Properties predicted by machine learning

orthorhombic Ag₃Rh₂Y (Cmmm) by ML-r2SCAN => bulk modulus B 127 GPa
orthorhombic Co₂F₁₂MgPtSr (Pna2₁) by ML-r2SCAN+U => predicted VBM–CBM gap 2.47 eV
monolayer GaS on VN(100) by ML-r2SCAN+rVV10 => work per unit area to rigidly separate the interface 0.49 J m-2
BaSrIn2Bi2 (P41) by ML-r2SCAN => intrinsic resistivity at 300 K 108 μΩ cm
monoclinic La₂(H₂PO₃)₂(C₂O₄) (C2/c) by ML-r2SCAN and r2SCAN+rVV10 => static dielectric constant ε0 8.1
orthorhombic C₂N₄NaY (Pbcn), Y and N on each other's sites, charge: 0 by ML-r2SCAN => formation energy of a pair of neighbouring anti-site defects 8.80 eV
cubic SSr (Fm3̄m), P atom occupying a S lattice site by ML-r2SCAN+rVV10 with HSE06 band edges (remark: further charges may be stable) => (1−/0) thermodynamic transition level above the valence band edge 1.61 eV
a-SiTaOxNy (Si:Ta = 51:49, O:N = 93:7) by ML-HSE06 (remark: a learned potential made the glass) => predicted bandgap with tail states 4.23 eV
W (110)/Sr₂TiO₄ (001) (K2NiF4 type) by ML-r2SCAN+rVV10 (remark: this method failed a lab check) => separation work 1.38 J m-2
MgAg in contact with 3C-SiC (110) by ML-r2SCAN with HSE06 band edges (remark: this method failed a lab check) => n-type barrier height 0.74 eV
P63/mmc NiSb(10-10) on P-421m BaSe3(100) by ML-r2SCAN+rVV10 with HSE06 band edges (remark: this method failed a lab check) => n-type barrier height 0.76 eV
tetragonal AsCuGa₂S₂ (I4̄m2), P atom occupying a S lattice site by ML-DD-RSH-CAM (remark: further charges may be stable) => (1−/0) thermodynamic transition level above the valence band edge 0.96 eV
orthorhombic BaCu₄O₈Sr (Cmmm) by ML-r2SCAN => predicted VBM–CBM gap 0.92 eV
orthorhombic LaP₃S₁₂Sc₂ (201) (Cmc2₁) by an ML model of the study of adsorption in HSE06 (starting from r2SCAN+rVV10's structures) => ΔE_ads(CO) at the HSE06 level -0.36 eV
triclinic Fe₈Mg₂S₇Te₁₇ (P1̄) by ML-r2SCAN+rVV10 => predicted VBM–CBM gap 0.00 eV
RbLa4Te2PdPt3 (P-62m), (11-21) surface by ML-r2SCAN => ΔE_C* (r2SCAN) 3.11 eV
amorphous Ge24Te19S57 by ML-HSE06 (remark: a learned potential made the glass) => predicted band gap excluding tail states 2.36 eV
amorphous Al58Y28La14 oxide by ML-r2SCAN with HSE06's shift (remark: a learned potential made the glass; this method failed a lab check) => predicted optical band gap Eg from the Tauc plot 5.90 eV
monoclinic Cl₈CsPu₂Tl (P2/m) by ML-HSE06 => predicted VBM–CBM gap 3.39 eV
a-Hf₀.₇₆Lu₀.₁₇Zr₀.₀₇O₁.₉₁₅ by ML-r2SCAN+rVV10 (remark: a learned potential made the glass) => mass per unit volume 9.20 g cm⁻³
Te in Ta at 850 K by ML-r2SCAN => grain boundary segregation free energy -0.92 eV
1L-ZrSe₃ contacted by NiAl (110) by ML-r2SCAN+rVV10 => work per unit area to rigidly separate the interface 1.27 J m-2
orthorhombic Li₂O₃Zr (Fddd) by ML-r2SCANh => electronic part of the relative permittivity (εel) 3.63
tetragonal As₂Ba₃Fe₂O₅Sc₂ (I4/mmm), neutral O vacancy, O-rich limit by ML-r2SCAN => formation enthalpy 6.07 eV
SrVO3 on CdTe(001) by ML-r2SCAN with HSE06 band edges (remark: this method failed a lab check) => n-type barrier height 0.39 eV
rhombohedral AsLa₂O (101̄7) (R3̄m) by ML-r2SCAN+rVV10 => work function 2.60 eV
Sr6Co2RuO12 (C2/m) by ML-r2SCAN+U => formation energy from the elements -2.36 eV atom⁻¹
orthorhombic C₄SbZr₆ (Aea2), neutral Sb vacancy, Sb-rich limit by ML-r2SCAN => formation enthalpy 2.38 eV
P-4m2 InGaSb2(100) [zincblende (110)] on Fm-3m CaF2(110), fit 2 by ML-r2SCAN+rVV10 with HSE06 band edges => VBM of InGaSb₂ relative to CaF₂ 5.82 eV
amorphous P71O29 by ML-r2SCAN (remark: a learned potential made the glass) => energy of formation ΔEf -0.63 eV atom⁻¹
Al₀.₀₆₂₅Ga₀.₉₃₇₅As₀.₅₆₂₅Sb₀.₄₃₇₅–In₀.₈₁₂₅Al₀.₁₈₇₅As₀.₅₆₂₅P₀.₄₃₇₅ heterointerface on GaSb(110) by ML-HSE06+SOC (remark: this method failed a lab check) => VBM of Al₀.₀₆₂₅Ga₀.₉₃₇₅As₀.₅₆₂₅Sb₀.₄₃₇₅ relative to In₀.₈₁₂₅Al₀.₁₈₇₅As₀.₅₆₂₅P₀.₄₃₇₅ 0.56 eV
triclinic Mo₂RuSe₄ (P1̄), P atom occupying a Se lattice site by ML-r2SCAN with HSE06 band edges (remark: further charges may be stable) => (1−/0) thermodynamic transition level above the valence band edge 0.20 eV